Estimates for ideal, clean interfaces

HoHg (110) deposited on SnSe (100) (Pnma) by ML-r²SCAN+rVV10 (remark: this method failed a lab check: work of separation) -> separation work 1.46 J/m2
Pb (110) deposited on PtGeSe (010) by ML-r²SCAN+rVV10 (remark: this method failed a lab check: work of separation) -> separation work 0.91 J/m2
Hf2Si (001) deposited on Nb2B3 (010) by ML-r²SCAN+rVV10 -> separation work 4.7 J/m2
Pnma NaMgF3(001) on F-43m SiC(110) by ML-r²SCAN+rVV10 -> separation work 2.17 J/m2
WC (11-20) deposited on B (10-11) by ML-r²SCAN+rVV10 (remark: this method failed a lab check: work of separation) -> separation work 4.1 J/m2
ZrGe (010) deposited on Li2S (111) by ML-r²SCAN+rVV10 (remark: this method failed a lab check: work of separation) -> separation work 0.85 J/m2
Ga (100) deposited on Sr (0001) by ML-r²SCAN+rVV10 -> separation work 2.12 J/m2
Sc (0001) bonded to Zr-ended SrZrO3 (101) by ML-r²SCAN+rVV10 (remark: this method failed a lab check: a work of adhesion's change between two substrates) -> ideal work of separation (W_sep) 1.95 J/m2
Ce(111) on LiF(110) (rock salt structure) by ML-r²SCAN+rVV10 (remark: this method failed a lab check: a work of adhesion's change between two substrates) -> ideal work of separation (W_sep) 0.77 J/m2
TbTe (100) deposited on Li2Se (110) by ML-r²SCAN+rVV10 (remark: this method failed a lab check: work of separation) -> separation work 0.34 J/m2
Cr (110) deposited on LaGa2 (10-12) by ML-r²SCAN+rVV10 -> separation work 2.73 J/m2
P-3m1 Ge2Sb2Te5(0001) on P63mc InN(0001)B by ML-r²SCAN+rVV10 -> separation work 0.62 J/m2
Au (110) deposited on ScAlN2 (110) [wurtzite (10-10)] by ML-r²SCAN+rVV10 (remark: this method failed a lab check: work of separation) -> separation work 1.79 J/m2
MoSi2 (101) deposited on cubic TaN (100) by ML-r²SCAN+rVV10 -> separation work 2.8 J/m2
Zr5Te4 (100) deposited on PaAs2 (001) by ML-r²SCAN+rVV10 -> separation work 0.54 J/m2
P-3m1 NiTe2(0001) on Pnnm NiSb2(010) by ML-r²SCAN+rVV10 -> separation work 0.62 J/m2
Ti5Al2C3 (0001) deposited on Pt3Te4 (0001) by ML-r²SCAN+rVV10 -> separation work 2.69 J/m2
ScGe2 (010) deposited on Nb3Ge (100) by ML-r²SCAN+rVV10 -> separation work 3.48 J/m2
C2/c BiVO4(11-1) on Pmn21 AgCu2PS4(010) by ML-r²SCAN+rVV10 -> separation work 0.45 J/m2
Na (100) deposited on Sn (110) by ML-r²SCAN+rVV10 -> separation work 1.09 J/m2
P63/mmc Dy(10-10) on C2/m Ga2O3(100) by ML-r²SCAN+rVV10 (remark: this method failed a lab check: work of separation) -> separation work 2.09 J/m2
Cu (111) bonded to SrVO3 (110) by ML-r²SCAN+rVV10 (remark: this method has passed no lab check, and failed one on pairs that react) -> ideal work of separation (W_sep) 1.09 J/m2
InAs (110) deposited on SnF3 (111) by ML-r²SCAN+rVV10 -> separation work 0.31 J/m2
MoB2 (10-11) deposited on Pd (100) by ML-r²SCAN+rVV10 -> separation work 4.52 J/m2
Ni3B (010) deposited on BaH2 (001) by ML-r²SCAN+rVV10 (remark: this method failed a lab check: work of separation) -> separation work 1.99 J/m2
Sr3Ti2O7 (001) deposited on CuInTe2 (001) by ML-r²SCAN+rVV10 -> separation work 0.38 J/m2
AuZn (110) deposited on RbI (110) by ML-r²SCAN+rVV10 (remark: this method failed a lab check: work of separation) -> separation work 0.41 J/m2
I41md NbAs(001) on Cmcm SnSe(010) by ML-r²SCAN+rVV10 (remark: this method failed a lab check: work of separation) -> separation work 2.82 J/m2
Pm-3m Sc3InN(110) on I-42d CdSnAs2(110) by ML-r²SCAN+rVV10 (remark: this method failed a lab check: work of separation) -> separation work 2.29 J/m2
TiS3 (001) deposited on triclinic HfZrO4 (001) [baddeleyite (001)] by ML-r²SCAN+rVV10 -> separation work 0.34 J/m2
LaSb (100) deposited on Ca4P2O (110) by ML-r²SCAN+rVV10 (remark: this method failed a lab check: work of separation) -> separation work 0.51 J/m2
Pmmn Ag3Sn(100) on Fm-3m Cs2PtCl6(111) by ML-r²SCAN+rVV10 (remark: this method failed a lab check: work of separation) -> separation work 0.41 J/m2